# Machine-learning estimates for real and hypothetical materials (not first-principles results)

With ML-HSE06, of the electrons alone, at long wavelengths, we obtain for Ca6CeS8 (Fm-3m) a birefringence of 0.004.
With ML-r²SCAN, we obtain for Ba6Mn2RhAuN4 (P1) a phonon free energy at 298 K of -34 meV atom⁻¹.
With ML-r²SCAN, we obtain for Sm3Al3Cu4Pt2 (R-3) a volumetric mass density of 8.97 g/cm^3.
Calculations on Cs2AgBr2F2 (Cmce) with ML-r²SCAN yield an electron effective mass along the c axis of 5.5 m_0.